Formula & Space group & Functional & Energy separation between the two highest valence bands [eV] \\
\hline
Cs4BiPa3O12 & Im-3m, no. 229 & ML-r²SCAN & 0.003 \\
MoTeS3Cl & P-1 & ML-r²SCAN+rVV10 & 0.229 \\
B2P2O7F2 & P-1 & ML-r²SCAN & 0.026 \\
NaB5O8 & P21/c & ML-r²SCAN & 0.001 \\
TlSbO3 & P6_322, no. 182 & ML-r²SCAN+rVV10 & 1.059 \\
Cs2MgSn5GeSe5S4 & P2/c, no. 13 & ML-r²SCAN+rVV10 & 0.080 \\
CsNaIn2Cl4 & P2/m & ML-r²SCAN+rVV10 & 0.687 \\
YVO2(SO3)2 & Aem2, no. 39 & ML-r²SCAN & 0.234 \\
KNa2PO4 & I-42m, no. 121 & ML-r²SCAN & 0.006 \\
C25H31O2Sb & P1 & ML-r²SCAN+rVV10 & 0.175 \\
C6H3BrF5N & P-1, no. 2 & ML-r²SCAN+rVV10 & 0.078 \\
CsSrBi & P4/nmm, no. 129 & ML-r²SCAN+rVV10 & 0.001 \\
Bi10TeH10SN4O2 & P1 & ML-r²SCAN+rVV10 & 0.140 \\
KSr3Ge4Se7 & P3, no. 143 & ML-r²SCAN+rVV10 & 0.363 \\
K2AgInF6 & Fm-3m & ML-r²SCAN+rVV10 & 0.001 \\
KLaUGa3ClO9 & P2_1/m, no. 11 & ML-r²SCAN & 0.013 \\
TbZrMnBSe6 & P1 & ML-r²SCAN & 0.055 \\
Cs6Zr3Sb4As2S18 & C2/c & ML-r²SCAN+rVV10 & 0.001 \\
KBi3O4Cl2 & Amm2, no. 38 & ML-r²SCAN & 0.313 \\
Cs6HgF8 & Cmcm, no. 63 & ML-r²SCAN & 0.000 \\
ErNbO4 & P2/c & ML-r²SCAN & 0.123 \\
BaSrMg4P4 & C2/m & ML-r²SCAN & 0.090 \\
Ba2ScCl7 & P4_2/m, no. 84 & ML-r²SCAN & 0.000 \\
Ge(SH)F & C2/m, no. 12 & ML-r²SCAN+rVV10 & 0.399 \\